Estimates from a network trained on simulations for known or invented materials (not simulated directly):

Calculations on amorphous Al50Ba38Hf12 oxide with ML-r2SCAN+rVV10 (remark: a learned potential made the glass) yield a density ρ of 4.84 g/cm³.

Calculations on crystalline Cu3Pd on amorphous ZrO2 with ML-r²SCAN (remark: a learned potential made the glass) yield a work per unit area to separate the interface without relaxation of 0.91 J/m2.

With ML-r²SCAN, we obtain for a (001)-oriented surface of orthorhombic Ce2Ge3K2 (No. 63) a WF of 2.19 eV.

Calculations on Ca10(VO4)6S (P-3) (at 300 K) with ML-r²SCAN yield an isotopically pure lattice thermal conductivity of 1.43 W/(m K).